Crystal  Space group  Method  Remark  Predicted bandgap energy [eV]
C₂H₆CuISe  P2₁/c  ML-HSE  -  3.86
LiZn6Al17S32  P-4  ML-HSE  -  3.87
Ge3 K1 O11 Pr6 S7 Ta1  P2₁/m  ML-HSE  4f levels left out  3.23
Cu2 O21 Ta8  P2₁/c  ML-HSE  -  2.43
Ba23 Ge8 O40 Se1  P2  ML-HSE  -  3.24
As1 B1 Ba1 H2 O5  P2/c  ML-HSE  -  6.17
FrNiPS4  I4/mcm  ML-HSE  -  2.80
Ca3 S7 Ti2  R3̄m  ML-HSE  -  0.60